We used a machine-learned model to estimate what the named method would give for every value below; these are not calculations or measurements. Some random noise has been added.

Turning to the first-neighbour pair formed by interstitial Sc and an extra Ag atom between lattice sites in cubic BN, the surrogate HSE06 defect-pair binding energy (all species neutral, positive for attraction) amounts to 2.10 eV.
Note that the surrogate HSE06 binding energy for the first-neighbour pair formed by H at a site normally held by O and one Sc atom in an interstitial position in Ga2O3 (remark: all defects neutral) is about 0.5 eV.
The surrogate HSE06 binding energy (drop in energy from two distant neutral defects to one neutral pair) for bulk 2H-MoS2 with one Cu atom in place of a host Mo atom sitting right next to the Pd_i defect is about 2.0 eV.
Estimated pairing energy (isolated neutral defects minus neutral pair, positive if bound) for a complex of substitutional Si on the Se site and one Au atom in an interstitial position at nearest-neighbour separation in ZnSe (F-43m) (surrogate HSE06): 1.6 eV.
Applied to the nearest-neighbour configuration of interstitial H and one Sb atom in place of a host As atom in zinc-blende BAs, surrogate HSE06 gives the pairing energy (isolated neutral defects minus neutral pair, positive if bound) as 0.69 eV.
Within surrogate HSE06, the pair binding energy (neutral charge states, negative if unbound) for Cl substituting for O with the As-on-Si substitution as its nearest neighbour in ZrSiO4 (I41/amd) comes to 0.7 eV.
The surrogate HSE06 result for the pair binding energy of the S interstitial immediately neighbouring the Cu_i defect in ZrO2 (P21/c) (remark: all defects neutral) is 3.4 eV.
Using surrogate HSE06, we find that the neutral-pair binding energy (positive when the pair is more stable than its separate neutral parts) for one S atom in place of a host O atom adjacent to one Ru atom in place of a host Sn atom in rutile SnO2 is about 1.2 eV.
The surrogate HSE06 defect-pair binding energy (all species neutral, positive for attraction) for the 1NN complex of one Li atom in place of a host W atom with an interstitial vanadium atom in bulk 2H-WSe2 is 5.1 eV.
Surrogate HSE06 association energy (energy released on pairing, with all species neutral) for the Nb_Y substitutional defect in the first coordination shell of interstitial Pt in Y2O3: 1.82 eV.
Note on SnO (P4/nmm) with the Si_O substitutional defect sitting right next to a vacancy on the O sublattice: binding energy (drop in energy from two distant neutral defects to one neutral pair) with surrogate HSE06 is 1.7 eV.
For substitutional Cd on the Ga site in the first coordination shell of a single Zn atom replacing Ga in wurtzite GaN, the pairing energy (isolated neutral defects minus neutral pair, positive if bound) expected from surrogate HSE06 is 1.07 eV.
